Surrogate-model predictions for known or invented materials (not calculations):

We ran ML-DFT-r2SCAN on La₃Sc₉Ga₄S₁₈O₆ (space group P1, no. 1) (T/K = 300) and found that its frequency at 90% cumulative lattice thermal conductivity is 168 cm-1.
We ran ML-r²SCAN+U shifted to the HSE06 gap on MnPbF₄ (space group C2/c, no. 15) and found that its double refraction at long wavelengths is 0.025.